Machine-learning estimates, not calculations

With ML-predicted r²SCAN+rVV10, we obtain for R3m NiS(02-21) on Pm-3m CoGa(110) a W_sep of 1.94 J/m².